Neural-network predictions.

ML-r²SCAN+rVV10 predicts that R-3m RbYS2(0001) on R-3 MgTiO3(01-12) (remark: this method failed a lab check) has an interface separation energy of 0.20 J/m².

ML-r²SCAN+rVV10 gives C2/c YNbO4(22-1) on P-3m1 SnSe2(0001) (remark: this method failed a lab check) an interface separation energy of 0.41 J/m².

ML-r²SCAN+rVV10 gives PaAs(100) [Fm-3m] deposited on Ca4Bi2O(001) [I4/mmm] (remark: this method failed a lab check) an interface separation energy of 0.95 J/m².

ML-r²SCAN+rVV10 predicts that Li2O(111) [Fm-3m] deposited on TiSi(110) [Pnma] (remark: this method failed a lab check) has an interface separation energy of 0.96 J/m².

ML-r²SCAN+rVV10 gives RbBr(110) [Fm-3m] deposited on Si(100) [Fd-3m] (remark: this method failed a lab check) an interface separation energy of 0.43 J/m².

ML-r²SCAN+rVV10 gives Zr3O(0001) [R-3c] deposited on B6O(01-12) [R-3m] (remark: this method failed a lab check) an interface separation energy of 4.65 J/m².

ML-r²SCAN+rVV10 predicts that RuO2(110) [P4_2/mnm] deposited on InGaN2(010) [Pmc2_1] [wurtzite (10-10)] (remark: this method failed a lab check) has an interface separation energy of 1.53 J/m².

ML-r²SCAN+rVV10 predicts that Nb3Ge(111) [Pm-3n] deposited on MgO2H2(0001) [P-3m1] (remark: this method failed a lab check) has an interface separation energy of 0.92 J/m².

ML-r²SCAN+rVV10 predicts that P21/c La2SiO5(100) on Fd-3m Si(100), fit 3 (remark: this method failed a lab check) has an interface separation energy of 1.18 J/m².

ML-r²SCAN+rVV10 gives BaPdS2(110) [Cmcm] deposited on ZrO2(111) [Fm-3m] (remark: this method failed a lab check) an interface separation energy of 0.47 J/m².

ML-r²SCAN+rVV10 predicts that Mo5Si3(100) [I4/mcm] deposited on SrAl4O7(100) [C2/c] (remark: this method failed a lab check) has an interface separation energy of 1.43 J/m².

ML-r²SCAN+rVV10 predicts that RuO2(110) [P4_2/mnm] deposited on Co2MnAl(110) [Fm-3m], lattice match 2 (remark: this method failed a lab check) has an interface separation energy of 3.13 J/m².

ML-r²SCAN+rVV10 predicts that V3S(110) [I-42m] deposited on YB2(10-11) [P6/mmm] (remark: this method failed a lab check) has an interface separation energy of 2.86 J/m².

ML-r²SCAN+rVV10 predicts that Mn3Ga(001) [I4/mmm] deposited on BaTiO3(110) [P4mm] (remark: this method failed a lab check) has an interface separation energy of 1.65 J/m².

ML-r²SCAN+rVV10 predicts that AgInSe2(101) [I-42d] deposited on SrTiO3(110) [Pm-3m] (remark: this method failed a lab check) has an interface separation energy of 0.65 J/m².

ML-r²SCAN+rVV10 gives Y2BiO2(001) [I4/mmm] deposited on Nb(111) [Im-3m] (remark: this method failed a lab check) an interface separation energy of 2.60 J/m².

ML-r²SCAN+rVV10 predicts that Al(100) [Fm-3m] deposited on Pd2B(110) [Pnnm] (remark: this method failed a lab check) has an interface separation energy of 2.90 J/m².

ML-r²SCAN+rVV10 gives Si2CN4(100) [Aea2] deposited on Sr2NI(0001) [R-3m], lattice match 2 (remark: this method failed a lab check) an interface separation energy of 0.25 J/m².

ML-r²SCAN+rVV10 predicts that I41/amd SrCu2O2(100) on Fm-3m ZnF2(110) (remark: this method failed a lab check) has an interface separation energy of 1.13 J/m².

ML-r²SCAN+rVV10 predicts that TaN(10-11) [P-6m2] deposited on Ge(111) [Fd-3m], lattice match 2 (remark: this method failed a lab check) has an interface separation energy of 3.18 J/m².

ML-r²SCAN+rVV10 gives Sr3Ti2O7(001) [I4/mmm] deposited on BaTiO3(100) [Amm2] (remark: this method failed a lab check) an interface separation energy of 2.71 J/m².

ML-r²SCAN+rVV10 predicts that ZrSe2(0001) [P-3m1] deposited on BaSnO3(100) [Pm-3m] (remark: this method failed a lab check) has an interface separation energy of 0.47 J/m².

ML-r²SCAN+rVV10 predicts that Bi2Te3(0001) [R-3m] deposited on GeSe(100) [Pnma] (remark: this method failed a lab check) has an interface separation energy of 0.31 J/m².

ML-r²SCAN+rVV10 gives Pnma MoGe2(100) on Fm-3m BaS(100) (remark: this method failed a lab check) an interface separation energy of 0.80 J/m².

ML-r²SCAN+rVV10 gives Zr(10-10) [P6_3/mmc] deposited on CoB(001) [Pnma] (remark: this method failed a lab check) an interface separation energy of 5.05 J/m².

ML-r²SCAN+rVV10 gives PdGa(100) [P2_13] deposited on CaF2(110) [Fm-3m] (remark: this method failed a lab check) an interface separation energy of 0.55 J/m².

ML-r²SCAN+rVV10 gives P63/mmc LiO(10-12) on R-3m CuInO2(01-12) (remark: this method failed a lab check) an interface separation energy of 1.44 J/m².

ML-r²SCAN+rVV10 predicts that C2/m TaAs2(100) on R-3m CsICl2(11-20), fit 2 (remark: this method failed a lab check) has an interface separation energy of 0.82 J/m².

ML-r²SCAN+rVV10 gives KI(100) [Fm-3m] deposited on Al(111) [Fm-3m] (remark: this method failed a lab check) an interface separation energy of 0.33 J/m².

ML-r²SCAN+rVV10 gives NiMnSb(111) [F-43m] deposited on GaSe(0001) [P-6m2] (remark: this method failed a lab check) an interface separation energy of 0.75 J/m².

ML-r²SCAN+rVV10 gives YSi2(10-11) [P6/mmm] deposited on AlAs(110) [F-43m] (remark: this method failed a lab check) an interface separation energy of 0.87 J/m².

ML-r²SCAN+rVV10 gives P41212 SiO2(101) on R-3m Sb2Te3(0001) (remark: this method failed a lab check) an interface separation energy of 0.76 J/m².